{"compound": "Na2LiCS3", "space_group": "P4bm", "method": "ML-DFT (r2SCAN)", "bulk modulus [GPa]": 27}
{"compound": "LuMg2", "space_group": "Fd-3m", "method": "ML-DFT (r2SCAN)", "bulk modulus [GPa]": 47}
{"compound": "YTe", "space_group": "Fm-3m", "method": "ML-r2SCAN+rVV10", "bulk modulus [GPa]": 70}
{"compound": "C8H12FeNaN8", "space_group": "C2/c", "method": "ML-r2SCAN+rVV10", "bulk modulus [GPa]": 16}
{"compound": "CaIrAl9", "space_group": "P6_3/mmc", "method": "ML-DFT (r2SCAN)", "bulk modulus [GPa]": 85}
{"compound": "WTaGe", "space_group": "P4/nmm", "method": "ML-DFT (r2SCAN)", "bulk modulus [GPa]": 212}
{"compound": "Na2Pt6O13", "space_group": "C2/m", "method": "ML-DFT (r2SCAN)", "bulk modulus [GPa]": 63}
{"compound": "MgB2S4O16", "space_group": "P2_1/c", "method": "ML-DFT (r2SCAN)", "bulk modulus [GPa]": 37}